Surrogate-model predictions

Compound  Symmetry  Case  Functional  Migration barrier [eV]
MgO  Fm-3m, No. 225  chromium interstitial migration, rock-salt, +2 charge state  ML-estimated r2SCAN  0.8